{"compound": "SrTaMn2P2F21", "space_group": "P1", "method": "ML-r2SCAN meta-GGA", "valence-band hole effective mass [m₀]": 47}
{"compound": "AgHgVO₄", "space_group": "Fdd2, orthorhombic", "method": "ML-r2SCAN meta-GGA", "compression modulus [GPa]": 64}
{"compound": "MnN₂O₄", "space_group": "I4₁/a, tetragonal", "system": "O vacancy defect (Vac_O)", "method": "ML-HSE06 hybrid DFT", "remark": "further charges may be stable", "(0/+1) thermodynamic transition level above the valence band edge [eV]": 1.2}
{"compound": "Ra2CaWO6", "space_group": "P21/c", "method": "ML-G0W0 with spin-orbit coupling", "estimated bandgap energy [eV]": 4.7}